Machine-learning estimates, not calculations

{"compound": "4H-SiC", "system": "Sb at a C site beside Ag in place of one C atom", "method": "ML-estimated HSE06", "remark": "shallow levels aren't counted", "(+1/0) level measured from the valence band maximum [eV]": 1.11}
{"compound": "HfZrO4", "space_group": "Pc", "system": "Ga on Hf's site next to interstitial H, an ordered alloy", "method": "ML-HSE06", "remark": "shallow levels aren't counted", "0/-2 thermodynamic level (from VBM) [eV]": 4.23}
{"compound": "monoclinic Ga2O3", "system": "gallium atom at an interstitial site beside a molybdenum atom occupying a gallium site", "method": "ML-estimated HSE06", "remark": "shallow levels aren't counted", "+3/+2 ionization level above the VBM [eV]": 3.36}
{"compound": "monoclinic ZrO2", "space_group": "P21/c", "system": "La replacing a Zr atom next to a Zr vacancy", "method": "surrogate HSE06", "remark": "shallow levels aren't counted", "0/-1 ionization level above the VBM [eV]": 1.17}
{"compound": "wurtzite ZnO", "space_group": "P63mc", "system": "As substituting for Zn next to Y at a Zn site", "method": "surrogate HSE06", "remark": "shallow levels aren't counted", "transition level above valence band (+4/+3) [eV]": 0.73}
{"compound": "wurtzite GaN", "system": "Li on Ga's site next to Te on N's site", "method": "estimated HSE06", "remark": "shallow levels aren't counted", "transition level above valence band (+1/0) [eV]": 1.1}
{"compound": "monoclinic HfO2", "system": "V_O vacancy next to a N atom at an interstitial site", "method": "surrogate HSE06", "remark": "shallow levels aren't counted", "energy of the +4/+3 transition above the valence band top [eV]": 1.29}
{"compound": "diamond cubic Si", "space_group": "Fd-3m", "system": "Cr on Si's site next to interstitial O", "method": "ML-predicted HSE06", "remark": "shallow levels aren't counted", "transition level above valence band (+1/0) [eV]": 0.52}
{"compound": "β-Si3N4", "system": "As replacing a N atom paired with a Cr atom at an interstitial site", "method": "surrogate HSE06", "remark": "shallow levels aren't counted", "+3/+2 thermodynamic level (from VBM) [eV]": 0.4}